Wherever a method is named below, the value is a machine-learned estimate of what it would give, not a calculation or measurement. Some random noise has been added.

[estimated r2SCAN] The segregation energy (final minus initial energy as the dopant leaves the semiconductor interior for the best interface site) for Zn occupying one Si site located at the Si(001)/PtGe$_{2}$ boundary (remark: an idealized interface) is -1.9 eV.
Estimated segregation energy (minimum dopant energy over interface sites minus its energy within the semiconductor) for a single vanadium interstitial at the interface that SiGe(001) forms with Er (remark: an idealized interface) (estimated r2SCAN): -1.7 eV.
Based on estimated r2SCAN, the segregation energy per atom (most stable interface position minus a position inside the semiconductor) for As occupying one Si site placed at the Ti$_{2}$Pd$_{3}$-on-SiGe(110) interface (remark: an idealized interface) is estimated at -0.5 eV.
Method: estimated r2SCAN; property: interfacial dopant segregation energy; structure: the NiSi/Ge(001) interface with the B_Ge substitutional defect (remark: an idealized interface); value: about -0.4 eV.
The dopant segregation energy obtained with estimated r2SCAN for interstitial Au sitting between the CuSe$_{2}$ (relaxed from COD 4105298) film and the Si(001) surface (remark: an idealized interface) is -1.6 eV.
In the case of the Be-on-Si substitution at the Ru/Si(111) interface (remark: an idealized interface), the dopant segregation energy (positive if the dopant prefers the semiconductor interior to every interface site) from estimated r2SCAN is -2.09 eV.
The bulk-to-interface segregation energy that estimated r2SCAN assigns to one Pt atom in an interstitial position where TiB (relaxed from COD 9008946) meets Si(001) (remark: an idealized interface) is -3.23 eV.
Result for a single Ag interstitial at the junction of Hf$_{5}$Ge$_{3}$ and Si(001) (remark: an idealized interface), estimated r2SCAN level, segregation energy: about -2.3 eV.
We consider the Pd interstitial sitting between the NiSi (MnP type) film and the Ge(110) surface (remark: an idealized interface), for which the estimated r2SCAN dopant segregation energy (positive if the dopant prefers the semiconductor interior to every interface site) is -2.0 eV.
